Estimates, from a fitted model

For each compound: ML-estimated forbidden gap [electronvolts]; ML-estimated formation enthalpy [eV/atom]
La0.2Ce0.8Br3 is 3.76, -2.28
Na2ZnSnS4 is 2.59, -0.99
Zn2SiS4 is 3.70, -0.97
Mo2WS7 is 1.92, -0.85
Rb2Na0.3Li0.7AsO4 (Cmc21) is 5.14, -2.01
H6PdBr2N2 is 2.15, -0.44
Na3Al0.08Ga0.92H6 (P21/c) is 4.08, -0.18
RbTe2Bi is 0.58, -0.61
Ag2SnHgTe4 is 0.33, -0.15
Cs9Zn6Sb3As4 is 0.94, -0.52
VAg2P3O11 is 2.06, -2.05
Cs0.1Al5Cu0.9S8 is 2.94, -1.27
ZnH8Br2O4 (P2_1/c) is 5.36, -1.08
HoSe0.05S0.95ClO3 (Pnma) is 5.25, -2.44
AlCuSi0.04Sn0.96S4 is 1.62, -0.80
PbMo0.8W0.2O4 (I4_1/a) is 3.52, -1.83
LiGa0.54In0.46Se2 is 2.81, -1.02
ZrS1.92Te0.08 is 1.49, -1.74
Na0.97Li0.03NbO3 is 3.47, -2.71
GaAs0.66Sb0.34 is 0.87, -0.33
Nb2.9V0.1N5 is 1.50, -0.97
SnS0.34Se0.66 is 0.93, -0.48
Cd0.97Al0.03S is 2.50, -0.79
Cu2ZnSn0.13Ge0.87S4 is 2.03, -0.58
Be0.75Mn0.25O (P63mc) is 5.77, -2.86
Ca0.808Sn0.202Te is 1.65, -1.47
KNaZnS2 (P-3m1) is 3.45, -1.27
NaPrNi2Cl2O3 is 2.66, -2.09
EuCd2P1.2As0.8 is 1.01, -0.76
TlBi0.44Sb0.56Te2 is 0.13, -0.24
Fe2SeO4 is 2.16, -1.34
K0.95Rb0.05LuSe2 is 3.25, -1.93